Estimated by a model fitted to DFT

## molybdenite (molybdenum disulfide) in P6_3/mmc, no. 194, pair made of the C interstitial and the O interstitial
ML-hybrid DFT (HSE06) results
complex binding energy (C_{i} (q = +2) + O_{i} (q = 0) -> (C_{i}-O_{i}) (q = +2), energy released on pairing): 0.84 eV

## gallium nitride, pair made of an In atom occupying a Ga lattice site and a N-site vacancy
estimated hybrid DFT (HSE06) results
remark: shallow levels aren't counted
double donor level (+1/+2) above Ev: 0.21 eV